ZnCO3 in R-3c by ML-HSE06 with spin-orbit coupling where it matters, over all directions -> mean electron effective mass 0.71 electron masses
Si0.375Ge0.625/In0.375Al0.25Ga0.375As0.25P0.75 on Si0.75Ge0.25(001) by ML-HSE06 with spin–orbit coupling (remark: this method failed a lab check) -> electron barrier from the first layer into the second 0.18 eV